Surrogate-model predictions (not calculations)

Sr4SbNS (Cmcm), T/K = 300 by ML-r2SCAN+rVV10 → lattice thermal diffusivity 1.23 mm²/s